Estimated by a model fitted to DFT

estimated r2SCAN+rVV10 run on I4₁md NbAs(001) on top of I4/mcm BaTe₂(112) (remark: this method failed a lab check: work of separation) finished: work of separation = 2.61 J/m²
estimated r2SCAN+rVV10 run on P-3m1 ZrTe2(0001) on P-62m TaN(11-20) finished: work of separation = 0.34 J/m²
estimated r2SCAN+rVV10 run on P6₃/mcm Y₅Si₃(0001) on top of R3̄c Ga₂O₃(0001) (remark: this method failed a lab check: work of separation) finished: work of separation = 3.07 J/m²
estimated r2SCAN+rVV10 run on La(001)/BaO(110) (rock salt type) stack (remark: this method failed a lab check: a work of adhesion's change between two substrates) finished: work of separation = 1.44 J/m²
estimated r2SCAN+rVV10 run on Pnma Cr₃C₂(001) on top of F4̄3m AlP(110) (remark: this method failed a lab check: work of separation) finished: work of separation = 2.84 J/m²
estimated r2SCAN+rVV10 run on Pm3̄m ZrRu(100) on top of I4/mcm Hf₂Si(001) finished: work of separation = 5.75 J/m²
estimated r2SCAN+rVV10 run on R3̄c TeO₃(011̄2) on top of Fm3̄m BaTe(100) finished: work of separation = 2.01 J/m²
estimated r2SCAN+rVV10 run on Al3Sc(111) on MgWO4(010) (wolframite structure) (remark: this method failed a lab check: a work of adhesion's change between two substrates) finished: work of separation = 0.73 J/m²
estimated r2SCAN+rVV10 run on Pm3̄m NdHg(111) on top of P6₃/mmc Tc(0001) finished: work of separation = 3.01 J/m²
estimated r2SCAN+rVV10 run on P63/m Nb3Se4(11-20) on P-3m1 HfTe2(0001) finished: work of separation = 0.25 J/m²
estimated r2SCAN+rVV10 run on F4̄3m BAs(111)B on top of Pnnm FeAs₂(010) finished: work of separation = 1.33 J/m²
estimated r2SCAN+rVV10 run on P63/mmc MoS2(0001) on Cmce P(010) finished: work of separation = 0.32 J/m²
estimated r2SCAN+rVV10 run on I4̄2d ZnCN₂(110) on top of P3̄m1 Nd₂O₃(0001) finished: work of separation = 1 J/m²
estimated r2SCAN+rVV10 run on Fm-3m La(100) on P31c Si3N4(10-10) (remark: this method failed a lab check: work of separation) finished: work of separation = 2.96 J/m²
estimated r2SCAN+rVV10 run on Fd3̄m C(100) on top of R3̄ CaPdF₆(112̄0) finished: work of separation = 2.03 J/m²
estimated r2SCAN+rVV10 run on P3̄m1 ZrTe₂(0001) on top of P6₃/mmc Ti₂GaN(0001) finished: work of separation = 1.97 J/m²